RhTe2 on Si(110) by ML-r2SCAN with HSE06 band edges (remark: this method failed a lab check) => ΦBn 0.57 eV